DyAs$_4$H$_2$ClO$_8$ (Pnma, #62) / ML-r2SCAN+rVV10 / incompressibility K 33 GPa
Al$_2$AgPd$_2$La (P$\bar{3}$m1, #164) / ML-r2SCAN / incompressibility K 97 GPa
Mg$_4$Ru$_2$GeZn (P$\bar{6}$m2, #187) / ML-r2SCAN / incompressibility K 90 GPa
Ir$_2$ScTiAs$_4$ (Amm2, #38) / ML-r2SCAN / incompressibility K 145 GPa
Zr$_7$SiO$_{16}$ (P1, #1) / ML-r2SCAN / incompressibility K 189 GPa
Fe$_2$LaCa (Pmc2$_1$, #26) / ML-r2SCAN / incompressibility K 37 GPa
In$_3$IrBa$_4$ (Pmm2, #25) / ML-r2SCAN / incompressibility K 24 GPa
VHg$_2$O$_6$P (Pnma, #62) / ML-r2SCAN+U / incompressibility K 58 GPa
Sr4MnFe3MoO12 (P1) / ML-r2SCAN+U / incompressibility K 149 GPa
InBiS$_3$ (P2$_1$/m, #11) / ML-r2SCAN+rVV10 / incompressibility K 40 GPa
PtSn$_4$Cu$_8$Sr$_7$Ba$_2$ (P3m1, #156) / ML-r2SCAN / incompressibility K 38 GPa
NiInZnF$_6$ (P312, #149) / ML-r2SCAN+U / incompressibility K 80 GPa
V$_2$ZnCuO$_7$ (C2, #5) / ML-r2SCAN / incompressibility K 74 GPa
Ca$_4$BaB$_3$Rh$_6$ (Im$\bar{3}$m, #229) / ML-r2SCAN / incompressibility K 100 GPa
Pd$_{24}$Ir$_{16}$Cu$_3$Co$_{21}$ (C2/m, #12) / ML-r2SCAN / incompressibility K 220 GPa
Bi$_3$Mn$_9$Ca$_{20}$O$_4$ (Cm, #8) / ML-r2SCAN+rVV10 / incompressibility K 40 GPa
FeY$_2$SeSi$_2$ (P$\bar{4}$m2, #115) / ML-r2SCAN / incompressibility K 88 GPa
Ni$_2$Hf$_3$Ge$_6$S$_{12}$O$_{53}$ (Cm, #8) / ML-r2SCAN+U / incompressibility K 50 GPa
Zn$_2$AuRh (P4/mmm, #123) / ML-r2SCAN / incompressibility K 169 GPa
PdSc$_3$Ge$_4$ (Pm, #6) / ML-r2SCAN / incompressibility K 99 GPa
Co$_2$Sr$_2$As$_2$P (C2/m, #12) / ML-r2SCAN / incompressibility K 59 GPa
Al$_2$CoSe$_4$ (P$\bar{3}$m1, #164) / ML-r2SCAN+rVV10 / incompressibility K 35 GPa
ZnSeO3 (C2/m) / ML-r2SCAN+rVV10 / incompressibility K 48 GPa
Zn6In4Ga15 (P-3m1) / ML-r2SCAN / incompressibility K 60 GPa